Crystal, Symmetry, Case, Theory, Ionization potential [eV]
RbSb₂, C2/m, "(1 3 1)-oriented surface, from the bulk band edges", ML-hybrid DFT (HSE06), 3.7
ordered PbZr₀.₅Ti₀.₅O₃, Cm, "(0 1 0)-oriented surface, from the bulk band edges", ML-DFT (r2SCAN), 5.8
Rb2SI6, P4/mnc, "(100) surface, from the bulk band edges", ML-hybrid DFT (HSE06), 6.4
NiSeO₄·5H₂O, P1̄, "(0 1 1)-oriented surface, from the bulk band edges", ML-r²SCAN+U+rVV10, 7.2
ordered MgZn₀.₅Cd₁.₅GeTe₄, P1, "(1 1̄ 0)-oriented surface, from the bulk band edges", ML-r²SCAN+rVV10, 5.2
Sr₆Se₅S, C2/m, "(1 0 1̄)-oriented surface, from the bulk band edges", ML-r²SCAN+rVV10, 4.8
BaHfSi3O9, P-6c2, "(11-20) surface, from the bulk band edges", ML-DFT (r2SCAN), 8.0
Ga₂Rh₂C₆S₂₇, P1̄, "(3 2 1)-oriented surface, from the bulk band edges", ML-r²SCAN+rVV10, 5.7
CuAuGeSe₃, Pna2₁, "(1 0 0)-oriented surface, from the bulk band edges", ML-hybrid DFT (HSE06), 5.7
PdB₂O₄, I4̄2d, "(1 0 2)-oriented surface, from the bulk band edges", ML-DFT (r2SCAN), 6.7
Li₄Cr₅In₃Cl₆F₁₁, Ibam, "(1 1 0)-oriented surface, from the bulk band edges", ML-hybrid DFT (HSE06), 5.0
CdGa2SiAs4, I-42m, "(112) surface, from the bulk band edges", ML-hybrid DFT (HSE06), 5.3
ordered K₂PtSe₁.₇₅S₀.₂₅, Immm, "(0 0 1)-oriented surface, from the bulk band edges", ML-hybrid DFT (HSE06), 3.0
RhBe₂GaSe₄, I4̄2m, "(0 0 1)-oriented surface, from the bulk band edges", ML-hybrid DFT (HSE06), 5.6
Sc₂Mn₃SeS₃O₂₀, I4̄m2, "(0 0 1)-oriented surface, from the bulk band edges", ML-hybrid DFT (HSE06), 8.9
KTa(BO₃)₂, R3̄, "(0001)-oriented surface, from the bulk band edges", ML-r²SCAN+U, 5.2
Ca3BiAs, P63/mmc, "(10-10) surface, from the bulk band edges", ML-hybrid DFT (HSE06), 3.6
C₁₃H₁₁BrO₂, P2₁, "(1 0 0)-oriented surface, from the bulk band edges", ML-hybrid DFT (HSE06), 5.9
LaAgOS (lanthanum silver oxysulfide), P4bm, "(1 1 1)-oriented surface, from the bulk band edges", ML-hybrid DFT (HSE06), 5.1
K₈SiO₆, P6₃cm, "(101̄0)-oriented surface, from the bulk band edges", ML-DFT (r2SCAN), 2.0
Mg₂Ge₃O₈, C2/m, "(0 0 1)-oriented surface, from the bulk band edges", ML-DFT (r2SCAN), 7.5
NaLuCl4, P2/c, "(110) surface, from the bulk band edges", ML-r²SCAN+rVV10, 8.3
NaAlP, C2/m, "(6 0 1̄)-oriented surface, from the bulk band edges", ML-hybrid DFT (HSE06), 3.8
PdV2O6, Pmna, "(001) surface, from the bulk band edges", ML-DFT (r2SCAN), 6.9